Estimates for ideal, clean interfaces

formula; method; remark; result
Be(0001)/B-ended CuAl2-type W2B(001) interface; surrogate r²SCAN+rVV10; this method has passed no lab check, and failed one on pairs that react; reversible work per unit area to separate the interface into two free surfaces 3.51 J/m²
Im-3m Li(110) on F-43m BeSe(100); surrogate r²SCAN+rVV10; this method failed a lab check: work of separation; work per unit area to separate the interface into two free surfaces 1.18 J/m²
ZrB12(111)/NiAl(111); surrogate r²SCAN+rVV10; -; work per unit area to separate the interface into two free surfaces 4.23 J/m²
α-W(111)/TbHg(111); surrogate r²SCAN+rVV10; -; work per unit area to separate the interface into two free surfaces 3.55 J/m²
Nb3Si2(100)/Zr5Te6(11-20); surrogate r²SCAN+rVV10; -; work per unit area to separate the interface into two free surfaces 2.76 J/m²
MoSi2(101)/Ba2PCl(0001); surrogate r²SCAN+rVV10; this method failed a lab check: work of separation; work per unit area to separate the interface into two free surfaces 0.6 J/m²
NbAs2(001)/CuBr(110); surrogate r²SCAN+rVV10; this method failed a lab check: work of separation; work per unit area to separate the interface into two free surfaces 1.39 J/m²
FePt(001)/K2PtCl4(111); surrogate r²SCAN+rVV10; this method failed a lab check: work of separation; work per unit area to separate the interface into two free surfaces 1.55 J/m²